BaSr6PdO8 (R-3); ML-r²SCAN; static k value 17.9